Q: What does ML-r2SCAN give for tetragonal Sb4SnZn3 (105) in I4/mcm?
A: The E_vac − EF is 4.5 eV.

Task: estimate the ML-r2SCAN+U result for monoclinic Au5O4V in C2/c.
Answer: free-carrier plasma frequency 2.5 eV

Task: estimate the ML-r2SCAN result for orthorhombic vanadium monoboride (VB) in Cmcm.
Answer: average linear thermal expansion coefficient at 300 K 5 ×10⁻⁶ K⁻¹

Task: estimate the ML-r2SCAN, quasi-harmonic to first order result for hexagonal Cu3In in P63/mmc.
Answer: average linear CTE at 300 K (r2SCAN) 18 ×10⁻⁶ K⁻¹

Task: estimate the ML-r2SCAN result for a Zr2Ni contact on Cd2SeTe (001).
Answer: interface energy -0.4 J/m²

Q: What does ML-HSE06 give for Co3O2(CO3)2 in P21/c?
A: The estimated bandgap is 3.4 eV.

Q: What does ML-r2SCAN with HSE06 band edges give for calcium-site lithium in olivine-type calcium thiosilicate (remark: further charges may be stable)?
A: The E(-/0) - E_VBM is 1.1 eV.

Task: estimate the ML-r2SCAN result for tetragonal CdMg4S4Se4Zn3 in P4/mbm.
Answer: isotropic average of the lattice thermal conductivity tensor at 300 K without isotopic disorder (phonon Boltzmann equation, r2SCAN meta-GGA) 6 W/m·K